| Crystal | Method | Remark | Result |
|---|---|---|---|
| BiAl0.25Sc0.75O3/SrSnO3 on KNbO3(001) | an ML model of a dielectric-dependent hybrid + SOC | this method failed a lab check | valence band offset Ev(BiAl0.25Sc0.75O3) − Ev(SrSnO3) 1.53 eV |
| amorphous Mg0.37Al0.34Si0.29Ox | ML-r2SCAN with HSE06's shift | a learned potential made the glass; this method failed a lab check | predicted Eg (Tauc) 5.59 eV |